Machine-learning estimates, not calculations

| Compound | Functional | Remark | Work of separation [J/m²] |
|---|---|---|---|
| Pm-3m ScRh3(111) on P-3m1 Ho2O2Se(0001) | estimated r2SCAN+rVV10 | this method failed a lab check: work of separation | 1.8 |